Estimates for ideal, clean interfaces

At the ML-estimated r2SCAN+rVV10 level, InSb(100) on AlTaO<sub>4</sub>(010) shows an ideal work of separation (W<sub>sep</sub>) of 0.71 J m-2.